Surrogate-model predictions

estimated HSE06 predicts that the B_Hf-P_O pair in monoclinic HfO2 (remark: shallow levels aren't counted) has a +2/-2 thermodynamic level (from VBM) of 3.07 eV.